# Values estimated by a neural network for possibly hypothetical materials

Formula & Method & Remark & Schottky barrier to the conduction band [eV] \\
\hline
P-3m1 Ti2O(01-11) on Amm2 BaTiO3(010) & ML-r2SCAN+rVV10 with HSE06 band edges & this method failed a lab check & 0.1 \\
hexagonal YB2(10-10)/cubic Cu3TaS4(110) stack & ML-r2SCAN+rVV10 with HSE06 band edges & this method failed a lab check & 1.2 \\